# Learned estimates of DFT results for real and hypothetical materials

| crystal | theory | remark | unrelaxed work of separation [J m-2] |
|---|---|---|---|
| crystalline TiWN2 on amorphous HfO2 | ML-r2SCAN meta-GGA | a learned potential made the glass | 2.4 |